* Ba₃TeO₆ (barium orthotellurate) [R3̄, #148]: ML-r2SCAN effective mass of a hole (m*h) 5.1 mₑ